Machine-learning estimates, not calculations

Pmmn Cu3Ge (001) on top of P4/mbm RbAlF4 (100) was studied in ML-r2SCAN+rVV10 (remark: this method failed a lab check: work of separation), where its interface separation energy equals 0.4 J/m².
Within ML-r2SCAN+rVV10, Fddd TiSi2 (010) on top of I41md NbAs (001) is found to have an interface separation energy of 3.9 J/m².
Within ML-r2SCAN+rVV10, I-43d Y2C3 (110) on top of R3m BaTiO3 (11-20) (remark: this method failed a lab check: work of separation) is found to have an interface separation energy of 2 J/m².
P6/mmm LaGa2 (0001) on top of P21/c LaVO4 (001) was studied in ML-r2SCAN+rVV10 (remark: this method failed a lab check: work of separation), where its interface separation energy equals 1.8 J/m².